Surrogate-model predictions

crystal  method  remark  result
B2 VTc(111)/tetragonal Zr3GeO8(001)  estimated r²SCAN+rVV10  this method failed a lab check: work of separation  work per unit area to separate the interface into two free surfaces 2.52 J/m²
monoclinic HfTe3(001)/cubic ZnGa2O4(100)  estimated r²SCAN+rVV10  this method failed a lab check: work of separation  work per unit area to separate the interface into two free surfaces 0.32 J/m²
tetragonal TiAl(101)/delafossite PtCoO2(0001)  estimated r²SCAN+rVV10  -  work per unit area to separate the interface into two free surfaces 7.37 J/m²
C2/c Ta6S(10-1) on P4/nmm LaCuOSe(101)  estimated r²SCAN+rVV10  this method failed a lab check: work of separation  work per unit area to separate the interface into two free surfaces 2.02 J/m²
L21 Co2FeAl(111)/orthorhombic Sr2Sn(101)  estimated r²SCAN+rVV10  this method failed a lab check: work of separation  work per unit area to separate the interface into two free surfaces 2.43 J/m²
orthorhombic Cu3Sn(001)/orthorhombic AlInN2(010) [wurtzite (10-10)]  estimated r²SCAN+rVV10  this method failed a lab check: work of separation  work per unit area to separate the interface into two free surfaces 1.87 J/m²
P6/mmm TaB2(0001) on P63/mmc WS2(0001)  estimated r²SCAN+rVV10  this method failed a lab check: work of separation  work per unit area to separate the interface into two free surfaces 2.14 J/m²
cubic Fe(110)/orthorhombic BaAg2(011)  estimated r²SCAN+rVV10  -  work per unit area to separate the interface into two free surfaces 1.89 J/m²
tetragonal Nb4O5(201)/cubic K2PdCl6(111)  estimated r²SCAN+rVV10  this method failed a lab check: work of separation  work per unit area to separate the interface into two free surfaces 1.65 J/m²
hexagonal NbSe2(0001)/CrB-type NiB(110)  estimated r²SCAN+rVV10  -  work per unit area to separate the interface into two free surfaces 1.55 J/m²
Ni(001) on a NbC(001) (rock salt structure) substrate  estimated r²SCAN+rVV10  this method has passed no lab check, and failed one on pairs that react  reversible work per unit area to separate the interface into two free surfaces 3.39 J/m²
β′-TaRu(101)/orthorhombic PbCl2(100)  estimated r²SCAN+rVV10  this method failed a lab check: work of separation  work per unit area to separate the interface into two free surfaces 1.41 J/m²
rhombohedral Bi2Te3(0001)/rhombohedral SbI3(0001)  estimated r²SCAN+rVV10  -  work per unit area to separate the interface into two free surfaces 0.25 J/m²
rock-salt InTe(111)/cubic Sr3SnO(100)  estimated r²SCAN+rVV10  -  work per unit area to separate the interface into two free surfaces 1.57 J/m²
bcc Cs(110)/L12 Ni3Si(111)  estimated r²SCAN+rVV10  -  work per unit area to separate the interface into two free surfaces 1.17 J/m²
Fm-3m ZrB12(110) on P42/nmc HfO2(001)  estimated r²SCAN+rVV10  this method failed a lab check: work of separation  work per unit area to separate the interface into two free surfaces 2.01 J/m²
Fm-3m ZrC(100) on Pbam Ti9Se2(010)  estimated r²SCAN+rVV10  -  work per unit area to separate the interface into two free surfaces 2.62 J/m²
hexagonal Zn(0001)/tetragonal Ta5Si3(110)  estimated r²SCAN+rVV10  -  work per unit area to separate the interface into two free surfaces 3.39 J/m²
tetragonal Mo2B(001)/Cu3Au-type PaIr3(100)  estimated r²SCAN+rVV10  -  work per unit area to separate the interface into two free surfaces 6.3 J/m²
P63mc MoN(10-10) on P6222 NbSi2(0001)  estimated r²SCAN+rVV10  -  work per unit area to separate the interface into two free surfaces 3.29 J/m²
P42/nmc ZrO2(101) on F-43m ScPtSb(110)  estimated r²SCAN+rVV10  -  work per unit area to separate the interface into two free surfaces 1.46 J/m²
cubic ThN(111)/orthorhombic FeAl3Si2(100)  estimated r²SCAN+rVV10  -  work per unit area to separate the interface into two free surfaces 2.8 J/m²
cubic HfC(100)/hexagonal Ti2InN(10-10)  estimated r²SCAN+rVV10  -  work per unit area to separate the interface into two free surfaces 1.38 J/m²
β-Mo2N(101)/B27-TiB(001)  estimated r²SCAN+rVV10  -  work per unit area to separate the interface into two free surfaces 5.23 J/m²